formula	method	remark	formation energy [eV/atom]
amorphous N39H33Si19Ni9 at 2.621 g/cm³	ML-r2SCAN+rVV10	a learned potential made the glass	-0.62
amorphous In58Ag27Zn15 oxide	ML-r2SCAN+rVV10	a learned potential made the glass	-1.48
amorphous Zr42Sn26In19Ga13 oxide	ML-r2SCAN+rVV10	a learned potential made the glass	-2.61
amorphous Si74Hf24Nb2 oxide	ML-r2SCAN+rVV10	a learned potential made the glass	-3.12
In₇₉H₁₆Nb₅ glass (density 2.151 g/cm³)	ML-r2SCAN+rVV10	a learned potential made the glass	0.03
Fe₆₀P₄₀ glass	ML-r2SCAN	a learned potential made the glass	-0.15
Y₀.₉₆B₀.₀₄O₀.₆N₀.₆ glass	ML-r2SCAN+rVV10	a learned potential made the glass	-2.61
Ti₄₂Zr₃₀Co₂₈ glass	ML-r2SCAN	a learned potential made the glass	-0.06
La₂O₃-Al₂O₃-ZrO₂ glass (molar ratio 43.5:41.7:14.8)	ML-r2SCAN+rVV10	a learned potential made the glass	-3.52
Si₀.₄₄Ge₀.₄₁B₀.₁₅O₁.₂₂N₀.₄₇ glass	ML-r2SCAN+rVV10	a learned potential made the glass	-1.86
Se₃₇Si₃₆Te₂₇ glass	ML-r2SCAN+rVV10	a learned potential made the glass	-0.20
H₆N₂₃Si₇₁ glass (density 2.346 g/cm³)	ML-r2SCAN+rVV10	a learned potential made the glass	-0.21
Nb₂O₅-Ta₂O₅ glass (molar ratio 57:43)	ML-r2SCAN+rVV10	a learned potential made the glass	-2.91
amorphous Mo50Si42Ga8 oxide	ML-r2SCAN+rVV10	a learned potential made the glass	-2.51
amorphous Ge23As16Sb23Se38	ML-r2SCAN+rVV10	a learned potential made the glass	-0.06
amorphous Hf66Sc18La16 oxide	ML-r2SCAN+rVV10	a learned potential made the glass	-3.77
TiO₂-SiO₂ glass (molar ratio 53:47)	ML-r2SCAN+rVV10	a learned potential made the glass	-3.11
La₂O₃-P₂O₅ glass (molar ratio 96:4)	ML-r2SCAN+rVV10	a learned potential made the glass	-3.64
ZrO₂-HfO₂-TiO₂ glass (molar ratio 71:16:13)	ML-r2SCAN+rVV10	a learned potential made the glass	-3.64
C₂₆Si₇₄ glass (density 1.587 g/cm³)	ML-r2SCAN+rVV10	a learned potential made the glass	0.44
Ta₂O₅-P₂O₅-Nb₂O₅ glass (molar ratio 55:30:15)	ML-r2SCAN+rVV10	a learned potential made the glass	-2.81
amorphous Sn48Sb36Al16 oxide	ML-r2SCAN+rVV10	a learned potential made the glass	-1.85
SnO₂-WO₃ glass (molar ratio 68:32)	ML-r2SCAN+rVV10	a learned potential made the glass	-1.88
Te₃₇Sb₃₃Ge₃₀ glass	ML-r2SCAN+rVV10	a learned potential made the glass	0.09
amorphous Lu37In32Se25Te6	ML-r2SCAN+rVV10	a learned potential made the glass	-0.89
Ta₇₀Fe₁₈Ti₁₂ glass	ML-r2SCAN	a learned potential made the glass	0.16
SiO₂-B₂O₃-TiO₂-Al₂O₃ glass (molar ratio 51.6:17:22.6:8.8)	ML-r2SCAN+rVV10	a learned potential made the glass	-2.92
amorphous Ge42Zn23Mg21Ga14 oxide	ML-r2SCAN+rVV10	a learned potential made the glass	-1.98
P₂O₅-B₂O₃-Al₂O₃ glass (molar ratio 58:35:7)	ML-r2SCAN+rVV10	a learned potential made the glass	-2.42
Si₀.₇₅Al₀.₂₅O₁.₆₆N₀.₁₄ glass	ML-r2SCAN+rVV10	a learned potential made the glass	-2.82
In₂O₃-SnO₂-SiO₂-MgO glass (molar ratio 23.5:27.2:27.2:22.2)	ML-r2SCAN+rVV10	a learned potential made the glass	-2.23
amorphous Ba35As11Se54	ML-r2SCAN+rVV10	a learned potential made the glass	-1.33